| Compound | Symmetry | Method | Remark | Result |
|---|---|---|---|---|
| FeNi(001) on SrMg2N2(10-11) | - | ML-r2SCAN+rVV10 with HSE06 band edges | this method failed a lab check | Schottky barrier Φ_n 1.5 eV |
| Sc5TlSe5 | C2/m, no. 12 | ML-r²SCAN | - | intrinsic resistivity at 300 K 51 μΩ cm |
| Si0.56La0.27Y0.17O1.063N0.478 glass | - | ML-r²SCAN | a learned potential made the glass | estimated band gap including tail states 3.4 eV |
| Al0.5625Ga0.4375N/In0.3125Ga0.6875N on In0.045Ga0.955N(0001) | - | ML-HSE06 + spin-orbit coupling | this method failed a lab check | ΔE_v (Al0.5625Ga0.4375N relative to In0.3125Ga0.6875N) -0.6 eV |